Machine-learning estimates, not calculations

{"compound": "cubic TmMg (100) on top of cubic ZrB12 (100)", "method": "surrogate r2SCAN+rVV10", "work of separation per unit area [J/m2]": 4.17}
{"compound": "hexagonal Ru (10-11) on top of tetragonal Si3Ge (112) [diamond structure (110)]", "method": "surrogate r2SCAN+rVV10", "remark": "this method failed a lab check: work of separation", "work of separation per unit area [J/m2]": 4.14}
{"compound": "Fm-3m Pd(111) on P-3m1 CaMg2As2(10-11)", "method": "surrogate r2SCAN+rVV10", "remark": "this method failed a lab check: work of separation", "work of separation per unit area [J/m2]": 1.95}
{"compound": "P42/mnm MgTa2O6(101) on R-3c Ga2O3(10-11)", "method": "surrogate r2SCAN+rVV10", "work of separation per unit area [J/m2]": 1.22}
{"compound": "orthorhombic PtSi (101) on top of cubic Ge (111)", "method": "surrogate r2SCAN+rVV10", "remark": "this method failed a lab check: work of separation", "work of separation per unit area [J/m2]": 2.1}
{"compound": "orthorhombic Pt2Ge3 (201) on top of wurtz-stannite AgCd2GaS4 (100)", "method": "surrogate r2SCAN+rVV10", "remark": "this method failed a lab check: work of separation", "work of separation per unit area [J/m2]": 1}
{"compound": "CrSi2-type TaGe2 (10-11) on top of cubic Cu3TaS4 (100)", "method": "surrogate r2SCAN+rVV10", "remark": "this method failed a lab check: work of separation", "work of separation per unit area [J/m2]": 0.85}
{"compound": "cubic BaMoO3 (110) on top of cubic AlAs (110)", "method": "surrogate r2SCAN+rVV10", "remark": "this method failed a lab check: work of separation", "work of separation per unit area [J/m2]": 1.68}
{"compound": "Pm-3m PrMg(100) on Pnma Co2Si(100)", "method": "surrogate r2SCAN+rVV10", "work of separation per unit area [J/m2]": 3.87}
{"compound": "Nowotny–Juza LiZnP (110) on top of cubic GeTe (110)", "method": "surrogate r2SCAN+rVV10", "work of separation per unit area [J/m2]": 0.79}
{"compound": "P21/m HfSe3(10-1) on Fd-3m C(110)", "method": "surrogate r2SCAN+rVV10", "work of separation per unit area [J/m2]": 1.63}
{"compound": "cubic SrSe (100) on top of cubic GaSb (110)", "method": "surrogate r2SCAN+rVV10", "work of separation per unit area [J/m2]": 0.29}
{"compound": "body-centered cubic Ta (100) on top of orthorhombic IrSi (101)", "method": "surrogate r2SCAN+rVV10", "work of separation per unit area [J/m2]": 4.53}
{"compound": "rhombohedral LaSb5O12 (10-14) on top of tetragonal InGaAs2 (100) [zincblende (110)]", "method": "surrogate r2SCAN+rVV10", "work of separation per unit area [J/m2]": 0.89}
{"compound": "tetragonal CdGeAs2 (110) on top of cubic SrS (100)", "method": "surrogate r2SCAN+rVV10", "work of separation per unit area [J/m2]": 0.46}
{"compound": "cubic Cu3Au (110) on top of hexagonal Nb3Te4 (10-10)", "method": "surrogate r2SCAN+rVV10", "work of separation per unit area [J/m2]": 1.76}